# A fitted model's guesses (not simulated directly)

With ML-r2SCAN meta-GGA, we obtain for ordered Ba<sub>1.5</sub>Sr<sub>0.5</sub>NF(010) (Cm) an ionization potential of 1.99 eV. With ML-r2SCAN meta-GGA, we obtain for HgMgPd(041) (Cmcm) a surface energy of 0.84 J/m². With ML-r2SCAN+rVV10, we obtain for AgRhBaSb<sub>2</sub> (P4/nmm) a bulk modulus of 77 GPa. Calculations on glassy Y<sub>0.38</sub>Si<sub>0.35</sub>Ta<sub>0.27</sub>O<sub>1.94</sub> with ML-r2SCAN meta-GGA (remark: a learned potential made the glass) yield a formation energy of -3.26 eV/atom. With ML-DFT (PBEsol), we obtain for Ca4Y10In4Ag4C9 (R-3m) an energy of formation of -0.40 eV per atom. With ML-HSE06 hybrid DFT, we obtain for C2O (Cmcm) a predicted band gap of 2.36 eV. Calculations on Zr<sub>5</sub>U<sub>4</sub>C<sub>9</sub> (P-3m1) with ML-r2SCAN meta-GGA yield an energy of formation of -0.66 eV per atom. Calculations on potassium lithium sulphate (KLiSO<sub>4</sub>) (Pc) with ML-HSE06 hybrid DFT yield a predicted band gap of 7.43 eV. With ML-r2SCAN+rVV10 on a learned potential's paths, we obtain for boron hopping between interstitial positions in PaB<sub>28</sub>Sb<sub>4</sub>As<sub>25</sub> (P4/mmm) (path: the easiest) a migration barrier of 0.85 eV. With ML-r2SCAN+rVV10, we obtain for KTaO<sub>3</sub>(110)/ScNbO<sub>4</sub>(010) (remark: this method failed a lab check) a work of separation of 1.21 J/m². With ML-r2SCAN meta-GGA, we obtain for a neutral In vacancy in Ca10In2Se13 (R-3m) (In-rich) a defect formation energy of 3.39 eV. With ML-r2SCAN meta-GGA, we obtain for Fe<sub>23</sub>B<sub>6</sub>(111) (Fm-3m) an adsorption energy of H by r2SCAN of -0.72 eV.